{"compound": "Pa3TiPbSe3O19", "space_group": "P2_1/m", "method": "ML-r2SCAN+rVV10", "electron DOS effective mass [m₀]": 10}
{"compound": "CuSn3", "space_group": "Pmm2", "method": "ML-r²SCAN", "imaginary part of the interband dielectric function at 1.25 eV": 46}
{"compound": "Zn5InFe", "space_group": "P4/mmm", "method": "ML-r²SCAN", "imaginary part of the interband dielectric function at 1 eV": 50}
{"compound": "YCrPb2", "space_group": "I4/mmm", "method": "ML-r²SCAN", "plasma frequency along the direction where it is lowest [eV]": 2.6}
{"compound": "Cu6TaVO8", "space_group": "P-4m2", "method": "ML-r²SCAN", "polaron binding energy Ep (holes) [meV]": 72}
{"compound": "La2Pt3Si5", "space_group": "Ibam", "method": "ML-r²SCAN", "imaginary part of the interband dielectric function at 1.25 eV": 24}
{"compound": "C16H16BeN2Ru3", "space_group": "P-1", "method": "ML-r2SCAN with spin–orbit coupling", "CB spin-splitting coefficient α [eV Å]": 0.000}
{"compound": "LiMg6AlO8", "space_group": "Fm-3m", "method": "ML-DD-r2SCANH with spin-orbit coupling", "lowest direct band-to-band transition energy minus band gap in DD-r2SCANH [eV]": 0.00}
{"compound": "Hf3TiVTe3O14", "space_group": "P-1", "method": "ML-r2SCAN+U shifted to the HSE06 gap", "birefringence Δn at 589 nm": 0.23}
{"compound": "MgTi6Tl4VCl24", "space_group": "C2/c", "method": "ML-r2SCAN+U", "energy separation to the next conduction band of the same spin [eV]": 0.0}
{"compound": "SrPt2", "space_group": "P4/nmm", "method": "ML-r²SCAN", "real part ε1 of the complex permittivity for 633 nm light": -4}
{"compound": "Ca3Sr4Au4", "space_group": "Immm", "method": "ML-r²SCAN", "ratio of bulk to shear moduli (K/G)": 2.9}
{"compound": "Li26La3Cr18Si14", "space_group": "Amm2", "method": "ML-r²SCAN", "luminous transmittance of a 10 nm thick film [%]": 27}
{"compound": "film of tetragonal palladium(II) selenide (100) on tetragonal tin monoxide (001)", "method": "ML-r2SCAN+rVV10 with HSE06 band edges", "conduction band offset of PdSe with respect to SnO [eV]": 0.3}
{"compound": "CaPuTeO6", "space_group": "P312", "method": "ML-r²SCAN", "zone-center wavenumber νLO of the highest longitudinal mode [1/cm]": 688}
{"compound": "Ag(001) on MgB-ended MgB2(10−14) (aluminium diboride structure)", "method": "ML-r2SCAN+rVV10", "interface spacing [angstrom]": 1.7}